{"compound": "Ge/Al₀.₇₅Ga₀.₂₅As₀.₇₅Sb₀.₂₅ heterojunction (substrate: ZnS₀.₈₇₅Se₀.₁₂₅(001))", "method": "ML-HSE06 with spin–orbit coupling", "remark": "this method failed a lab check", "hole barrier from the first layer into the second [eV]": 0.6}
{"compound": "Cu17Ir2Pd2", "space_group": "I4/mmm", "method": "ML-r2SCAN", "estimated band gap [eV]": 0.0}
{"compound": "Zn₂Ta₂Mg₁₁As₄N₈", "space_group": "No. 91", "method": "ML-r2SCAN", "energy of formation [eV per atom]": -0.9}
{"compound": "amorphous Al₁₀Se₄₇Te₄₃", "method": "ML-r2SCAN+rVV10", "remark": "a learned potential made the glass", "density [g/cm³]": 4.9}
{"compound": "(010)-oriented GaCd₂CuS₄ surface", "space_group": "No. 8", "method": "ML-r2SCAN", "ionization potential [eV]": 5.2}
{"compound": "Ba(110) deposited on NaTaO₃(010)", "method": "ML-r2SCAN+rVV10 with HSE06 band edges", "electron barrier [eV]": -0.1}
{"compound": "ScLaCs₂SeS₃", "space_group": "No. 69", "method": "ML-r2SCAN+rVV10", "hole mass [m_e]": 1.1}
{"compound": "amorphous As32Sb24Se44", "method": "ML-r2SCAN+D3", "remark": "a learned potential made the glass", "estimated gap without tail states [eV]": 1.4}
{"compound": "CsGaC9Te2", "space_group": "Cm", "method": "ML-r2SCAN", "estimated band gap [eV]": 0.0}
{"compound": "SrPd₅(101̄0) [P6/mmm]/InP(110) [F4̄3m] interface", "method": "ML-r2SCAN+rVV10 with HSE06 band edges", "remark": "this method failed a lab check", "electron barrier [eV]": 0.4}
{"compound": "BeCd₃S₄", "space_group": "No. 215", "system": "Ho_Cd center", "method": "ML-r2SCAN with HSE06 band edges", "remark": "further charges may be stable; 4f levels left out", "transition level above valence band (+1/0) [eV]": 2.7}
{"compound": "Fe₉Ti₉BO₁₆", "space_group": "No. 71", "method": "ML-r2SCAN", "estimated band gap [eV]": 0.0}